Learned estimates of DFT results for possibly hypothetical materials.

With ML-r2SCAN with HSE06 band edges, we obtain for an As atom occupying a Ge lattice site (AsGe) in germanium(IV) sulfide (space group I$\bar{4}$2d, no. 122) (growth conditions giving the lowest defect formation energy) (remark: further charges may be stable) a midgap formation energy of 1.11 eV. Calculations on a Dy atom occupying an Y lattice site (DyY) in Mo$_2$YSbO$_9$ (space group C2/c, no. 15) (growth conditions giving the lowest defect formation energy) with ML-r2SCAN with HSE06 band edges (remark: further charges may be stable) yield a midgap formation energy of 0.19 eV. Calculations on interstitial H in CaO (space group P63/mmc) (in the growth that favours it most) with ML-r2SCAN with HSE06 band edges (remark: further charges may be stable) yield a midgap formation energy of 1.50 eV. With ML-r2SCAN with HSE06 band edges, we obtain for Zn vacancy in ZnSc2Te4 (space group Fd-3m) (in the growth that favours it most) (remark: further charges may be stable) a midgap formation energy of 0.93 eV. Calculations on interstitial Na (Na$_{i}$) in Al$_2$Si$_7$Bi$_8$PbO$_{31}$ (space group Cm, no. 8) with an ML model of the study of a defect (r2SCAN, against HSE06's band edges) (remark: further charges may be stable) yield a mid-gap defect formation energy in the most favourable chemical-potential limit of 0.98 eV. With an ML model of the study of a defect (r2SCAN+rVV10, against HSE06's band edges), we obtain for a Si atom occupying a Sb lattice site (SiSb) in ordered Ga$_{0.5}$Al$_{0.5}$Sb (space group P$\bar{4}$m2, no. 115) (remark: further charges may be stable) a mid-gap defect formation energy in the most favourable chemical-potential limit of 0.36 eV. Calculations on Ca on Ti's site in Ca2Ti7O16 (space group P4212) (in the growth that favours it most) with ML-r2SCAN with HSE06 band edges (remark: further charges may be stable) yield a midgap formation energy of 2.46 eV. Calculations on a missing Se atom (VSe) in ZrCuAgSe$_3$ (space group P2$_1$/m, no. 11) (growth conditions giving the lowest defect formation energy) with ML-r2SCAN+rVV10 with HSE06 band edges (remark: further charges may be stable) yield a midgap formation energy of 2.04 eV. With an ML model of the study of a defect (r2SCAN, against HSE06's band edges, with one trapped carrier's self-interaction removed), we obtain for an Al atom occupying a Hf lattice site (AlHf) in HfSr$_2$O$_4$ (space group Pbam, no. 55) (remark: further charges may be stable) a mid-gap defect formation energy in the most favourable chemical-potential limit of 0.95 eV. Calculations on a Mg atom occupying a La lattice site (MgLa) in Ti$_4$La$_2$S$_{11}$ (space group C2/c, no. 15) (growth conditions giving the lowest defect formation energy) with ML-r2SCAN with HSE06 band edges (remark: further charges may be stable) yield a midgap formation energy of 1.18 eV. Calculations on a missing Se atom (VSe) in BaZn$_2$Se$_4$ (space group I$\bar{4}$, no. 82) (growth conditions giving the lowest defect formation energy) with ML-r2SCAN+rVV10 with HSE06 band edges (remark: further charges may be stable) yield a midgap formation energy of 0.91 eV. With an ML model of the study of a defect (r2SCAN+rVV10, against HSE06's band edges), we obtain for interstitial H (H$_{i}$) in Zr$_2$O$_2$SeS (space group P4/nmm, no. 129) (remark: further charges may be stable) a mid-gap defect formation energy in the most favourable chemical-potential limit of 1.98 eV. With ML-r2SCAN with HSE06 band edges, we obtain for a Li atom occupying a Mg lattice site (LiMg) in magnesium metatitanate (space group R$\bar{3}$, no. 148) (growth conditions giving the lowest defect formation energy) (remark: further charges may be stable) a midgap formation energy of 0.33 eV. Calculations on O vacancy in Zn4OS3 (space group R3m) (in the growth that favours it most) with ML-r2SCAN+rVV10 with HSE06 band edges (remark: further charges may be stable) yield a midgap formation energy of 0.73 eV. Calculations on a Mn atom occupying a Be lattice site (MnBe) in BeMgTe$_2$ (space group Pna2$_1$, no. 33) with an ML model of the study of a defect (r2SCAN, against HSE06's band edges, with one trapped carrier's self-interaction removed) (remark: further charges may be stable) yield a mid-gap defect formation energy in the most favourable chemical-potential limit of 0.01 eV. With ML-r2SCAN+rVV10 with HSE06 band edges, we obtain for interstitial S in TeS(P2S7) (space group C2/m) (in the growth that favours it most) (remark: further charges may be stable) a midgap formation energy of 0.41 eV. With ML-r2SCAN with HSE06 band edges, we obtain for a C atom occupying an O lattice site (CO) in zinc metaphosphate (space group C2/c, no. 15) (growth conditions giving the lowest defect formation energy) (remark: further charges may be stable) a midgap formation energy of 3.91 eV. With ML-r2SCAN with HSE06 band edges, we obtain for a Zn atom occupying a Ga lattice site (ZnGa) in gallium(III) arsenide (space group P6$_3$mc, no. 186) (growth conditions giving the lowest defect formation energy) (remark: further charges may be stable) a midgap formation energy of -0.25 eV. With ML-r2SCAN with HSE06 band edges, we obtain for a Pd atom occupying a Ga lattice site (PdGa) in ordered Ga$_{0.5}$Al$_{1.5}$O$_3$ (space group R$\bar{3}$, no. 148) (growth conditions giving the lowest defect formation energy) (remark: further charges may be stable) a midgap formation energy of 1.51 eV. With ML-r2SCAN with HSE06 band edges, we obtain for a missing S atom (VS) in Bi$_4$GeS$_7$ (space group P$\bar{3}$m1, no. 164) (growth conditions giving the lowest defect formation energy) (remark: further charges may be stable) a midgap formation energy of 0.06 eV. Calculations on interstitial Li (Li$_{i}$) in Y$_3$LaO$_6$ (space group Ia$\bar{3}$, no. 206) with an ML model of the study of a defect (r2SCAN, against HSE06's band edges) (remark: further charges may be stable) yield a mid-gap defect formation energy in the most favourable chemical-potential limit of -0.92 eV. With ML-r2SCAN with HSE06 band edges, we obtain for Sr on La's site in La2(TeO3)3 (space group Pnma) (in the growth that favours it most) (remark: further charges may be stable) a midgap formation energy of 0.06 eV. Calculations on Zn on P's site in Rb2Zn5P4 (space group Cmcm) (in the growth that favours it most) with ML-r2SCAN with HSE06 band edges (remark: further charges may be stable) yield a midgap formation energy of 1.72 eV. With ML-r2SCAN with HSE06 band edges, we obtain for an Al atom occupying a Ge lattice site (AlGe) in Y$_4$GeO$_8$ (space group Pnma, no. 62) (growth conditions giving the lowest defect formation energy) (remark: further charges may be stable) a midgap formation energy of -0.41 eV. Calculations on Eu on Mg's site in CsCdMgTe3 (space group Cm) (in the growth that favours it most) with ML-r2SCAN+rVV10 with HSE06 band edges (remark: further charges may be stable) yield a midgap formation energy of 0.88 eV. Calculations on a Zr atom occupying a Cd lattice site (ZrCd) in CdGeAsP (space group I2$_1$2$_1$2$_1$, no. 24) (growth conditions giving the lowest defect formation energy) with ML-r2SCAN with HSE06 band edges (remark: further charges may be stable) yield a midgap formation energy of 2.38 eV. Calculations on a missing Mg atom (VMg) in BiMgAgSe$_3$ (space group Cm, no. 8) (growth conditions giving the lowest defect formation energy) with ML-r2SCAN+rVV10 with HSE06 band edges (remark: further charges may be stable) yield a midgap formation energy of 0.40 eV. With ML-r2SCAN with HSE06 band edges, we obtain for Ho on W's site in Li4WO5 (space group P-1) (in the growth that favours it most) (remark: further charges may be stable) a midgap formation energy of 2.70 eV. Calculations on interstitial Pt (Pt$_{i}$) in Zn$_4$Sb$_2$Te$_3$ (space group P$\bar{4}$m2, no. 115) with an ML model of the study of a defect (r2SCAN+rVV10, against HSE06's band edges) (remark: further charges may be stable) yield a mid-gap defect formation energy in the most favourable chemical-potential limit of 1.88 eV. With ML-r2SCAN with HSE06 band edges, we obtain for a Fe self-interstitial (Fe$_{i}$) in iron(III) tantalate (space group Pbcn, no. 60) (growth conditions giving the lowest defect formation energy) (remark: further charges may be stable) a midgap formation energy of -0.72 eV. With ML-r2SCAN+rVV10 with HSE06 band edges, we obtain for a N atom occupying a Se lattice site (NSe) in Cd$_3$SeS$_2$ (space group Fdd2, no. 43) (growth conditions giving the lowest defect formation energy) (remark: further charges may be stable) a midgap formation energy of 3.05 eV. With ML-r2SCAN with HSE06 band edges, we obtain for a Sc antisite on the Cs site (ScCs) in ScBeCsSe$_3$ (space group Cmcm, no. 63) (growth conditions giving the lowest defect formation energy) (remark: further charges may be stable) a midgap formation energy of 1.95 eV.